Estimates for ideal, clean interfaces

ML-predicted r2SCAN+rVV10 predicts that a film of cubic BeS(110) on tetragonal MgF₂(100) has an ideal work of separation of 0.44 J m-2.